At the ML-r2SCAN level, Cs<sub>2</sub>PdC<sub>2</sub> (space group P-3m1) shows a hole effective mass of 0.89 m_0.
At the ML-r²SCAN+rVV10 level, K7B5As10S24 (space group C2/c) shows a hole effective mass of 6.2 m_0.
According to ML-r²SCAN+U, RbReBr<sub>5</sub> (space group C2/c) has a hole effective mass of 4.3 m_0.
At the ML-r2SCAN level, Al<sub>2</sub>GeS<sub>4</sub> (space group P-3m1) shows a hole effective mass of 1.26 m_0.
According to ML-r2SCAN, AgZnAlO<sub>3</sub> (space group P2<sub>1</sub>) has a hole effective mass of 3.8 m_0.
According to ML-r²SCAN+rVV10, Na12Ag6Ge4Se4S3 (space group P1) has a hole effective mass of 0.73 m_0.
According to ML-r2SCAN, TlH<sub>5</sub>N<sub>2</sub>O<sub>8</sub> (space group C2/c) has a hole effective mass of 11.6 m_0.
At the ML-r²SCAN+rVV10 level, Rb<sub>10</sub>Se<sub>4</sub>S (space group I4/m) shows a hole effective mass of 9.4 m_0.